Surrogate-model predictions

Formula & Space group & System & Method & Remark & Result \\
\hline
rutile TiO2 & P42/mnm & complex of an empty O lattice site and one Si atom in place of a host Ti atom at nearest-neighbour separation & ML-predicted HSE06 & shallow levels aren't counted & +2/+1 ionization level above the VBM 3.29 eV \\
bixbyite In2O3 & Ia-3 & lutetium at an indium site next to an extra, interstitial oxygen atom & ML-estimated HSE06 & - & binding energy (positive if they attract) (Lu_In(0) + O_i(+1) → Lu_In–O_i(+1)) 0.42 eV \\
m-ZrO2 & - & substitutional Ca on the Zr site directly beside interstitial Mn & estimated HSE06 & - & binding energy of the -1 complex 0.82 eV \\
bulk 2H-WSe2 & - & Cd on W's site next to Mg on W's site & surrogate HSE06 & - & charge-neutral pair binding energy 1.19 eV \\